Estimated by a model fitted to DFT

We ran ML-estimated r²SCAN+rVV10 on CsO(010) with a TiSi2(111) (Fddd) overlayer (remark: this method failed a lab check: work of separation) and found that its work of separation (WoS) is 1.1 J m⁻².
When Cu(111) bonded to β-silicon nitride-structured Si3N4(0001) is calculated with ML-estimated r²SCAN+rVV10 (remark: this method failed its lab check), the interfacial cleavage energy is 1.5 J m⁻².
We ran ML-estimated r²SCAN+rVV10 on Si(111) with a ScAl3(111) overlayer (remark: this method failed a lab check: work of separation) and found that its work of separation (WoS) is 2.39 J m⁻².
When PtAl(100) with a PdSi(101) overlayer is calculated with ML-estimated r²SCAN+rVV10, the work of separation (WoS) is 2.46 J m⁻².